## I4̄2d CuGaSe₂(110) on a Fm3̄m SrSe(100) substrate
ML-r²SCAN+rVV10 with HSE06 band edges results
valence band offset (CuGaSe₂ relative to SrSe): 0.6 eV

## Pnma SrGd₂O₄(001) on a P3₂21 SiO₂(101̄0) substrate, lattice match 4
ML-r²SCAN+rVV10 with HSE06 band edges results
remark: 4f levels left out
valence band offset (SrGd₂O₄ relative to SiO₂): 1.8 eV

## P6₃mc ZnO(0001)A on a F4̄3m GaAs(110) substrate
ML-r²SCAN+rVV10 with HSE06 band edges results
valence band offset (ZnO relative to GaAs): -1.7 eV

## Fd3̄m ZnFe₂O₄(110) on a Pmc2₁ AlGaN₂(100) [wurtzite (11-20)] substrate
ML-r²SCAN+rVV10 with HSE06 band edges results
valence band offset (ZnFe₂O₄ relative to AlGaN₂): 0.0 eV

## P4₂/mnm MgF₂(110) on an I4̄2d CuBS₂(103) substrate
ML-r²SCAN+rVV10 with HSE06 band edges results
valence band offset (MgF₂ relative to CuBS₂): -5.4 eV

## R3̄m AgInO₂(011̄2) on a Cmc2₁ BaZnF₄(110) substrate
ML-r²SCAN+rVV10 with HSE06 band edges results
valence band offset (AgInO₂ relative to BaZnF₄): 2.5 eV

## P3̄m1 MgI₂(0001) on a F4̄3m SiC(110) substrate
ML-r²SCAN+rVV10 with HSE06 band edges results
valence band offset (MgI₂ relative to SiC): -0.5 eV

## P3̄m1 Cs₂PtC₂(101̄0) on a Fd3̄m C(110) substrate
ML-r²SCAN+rVV10 with HSE06 band edges results
valence band offset (Cs₂PtC₂ relative to C): 2.0 eV

## F-43m InAs(110) on I41/a BaWO4(001)
ML-r²SCAN+rVV10 with HSE06 band edges results
valence band offset (InAs relative to BaWO₄): 3.6 eV

## F4̄3m GaSb(100) on a F4̄3m BN(110) substrate
ML-r²SCAN+rVV10 with HSE06 band edges results
valence band offset (GaSb relative to BN): 3.4 eV

## F-43m CuCl(110) on R-3m Al4C3(0001)
ML-r²SCAN+rVV10 with HSE06 band edges results
valence band offset (CuCl relative to Al₄C₃): -0.5 eV

## C2/c Lu₂SiO₅(111̄) on an I4̄2d CuInS₂(101) substrate
ML-r²SCAN+rVV10 with HSE06 band edges results
valence band offset (Lu₂SiO₅ relative to CuInS₂): -2.7 eV

## F4̄3m AlAs(100) on a Fm3̄m Mg₂Si(111) substrate
ML-r²SCAN+rVV10 with HSE06 band edges results
valence band offset (AlAs relative to Mg₂Si): -0.6 eV

## Immm RbO(011) on a P3̄m1 MgAl₂C₂(101̄1) substrate
ML-r²SCAN+rVV10 with HSE06 band edges results
valence band offset (RbO relative to MgAl₂C₂): -0.1 eV

## Fm3̄m LaN(100) on a F4̄3m GaAs(110) substrate
ML-r²SCAN+rVV10 with HSE06 band edges results
valence band offset (LaN relative to GaAs): -0.3 eV

## Pm-3m Sr3BiN(100) on Pnnm FeSe2(010), fit 2
ML-r²SCAN+rVV10 with HSE06 band edges results
valence band offset (Sr₃BiN relative to FeSe₂): 0.5 eV

## R-3m Sb2Te2Se(0001) on F-43m InP(111)B
ML-r²SCAN+rVV10 with HSE06 band edges results
valence band offset (Sb₂Te₂Se relative to InP): -0.1 eV

## Pnma Ca2Ge(001) on Pm-3m LaAlO3(110)
ML-r²SCAN+rVV10 with HSE06 band edges results
valence band offset (Ca₂Ge relative to LaAlO₃): 4.5 eV

## Pbcm CaNb2O4(010) on I-42d CuBSe2(103)
ML-r²SCAN+rVV10 with HSE06 band edges results
valence band offset (CaNb₂O₄ relative to CuBSe₂): 0.9 eV

## P4̄m2 AlInAs₂(100) [zincblende (110)] on a F4̄3m GaP(110) substrate
ML-r²SCAN+rVV10 with HSE06 band edges results
valence band offset (AlInAs₂ relative to GaP): 0.3 eV

## P4̄m2 CdZnTe₂(112) [zincblende (110)] on a Pnma YF₃(010) substrate
ML-r²SCAN+rVV10 with HSE06 band edges results
valence band offset (CdZnTe₂ relative to YF₃): 5.5 eV

## R3̄ CrI₃(0001) on a Fm3̄m CaS(100) substrate, lattice match 2
ML-r²SCAN+rVV10 with HSE06 band edges results
valence band offset (CrI₃ relative to CaS): -0.5 eV

## Amm2 BaTiO3(010) on Fd-3m La2Zr2O7(110)
ML-r²SCAN+rVV10 with HSE06 band edges results
valence band offset (BaTiO₃ relative to La₂Zr₂O₇): 0.0 eV

## I41/amd YPO4(100) on P63/mmc MoSe2(0001), fit 2
ML-r²SCAN+rVV10 with HSE06 band edges results
valence band offset (YPO₄ relative to MoSe₂): -3.3 eV

## C2/c SrGa₄O₇(100) on a Fm3̄m HfO₂(110) substrate
ML-r²SCAN+rVV10 with HSE06 band edges results
valence band offset (SrGa₄O₇ relative to HfO₂): 0.1 eV

## I4̄2d AgGaSe₂(110) on a C2/c MgGeO₃(110) substrate
ML-r²SCAN+rVV10 with HSE06 band edges results
valence band offset (AgGaSe₂ relative to MgGeO₃): 2.8 eV

## Ia3̄ Gd₂O₃(110) on a P4̄m2 CdZnTe₂(100) [zincblende (110)] substrate
ML-r²SCAN+rVV10 with HSE06 band edges results
remark: 4f levels left out
valence band offset (Gd₂O₃ relative to CdZnTe₂): -1.9 eV

## F4̄3m InP(110) on a Pna2₁ BiInO₃(110) substrate
ML-r²SCAN+rVV10 with HSE06 band edges results
valence band offset (InP relative to BiInO₃): 1.3 eV

## F4̄3m GaAs(100) on a P6₃/m Sr₃GaN₃(0001) substrate
ML-r²SCAN+rVV10 with HSE06 band edges results
valence band offset (GaAs relative to Sr₃GaN₃): 1.3 eV

## C2/c PrNbO4(22-1) on P-3m1 HfSe2(0001)
ML-r²SCAN+rVV10 with HSE06 band edges results
remark: 4f levels left out
valence band offset (PrNbO₄ relative to HfSe₂): -2.1 eV

## Fm3̄m PbS(110) on a Pnna GeAsSe(001) substrate
ML-r²SCAN+rVV10 with HSE06 band edges results
valence band offset (PbS relative to GeAsSe): 1.5 eV

## Fm3̄m CaF₂(110) on a Pm3̄m SrTiO₃(100) substrate
ML-r²SCAN+rVV10 with HSE06 band edges results
valence band offset (CaF₂ relative to SrTiO₃): -2.9 eV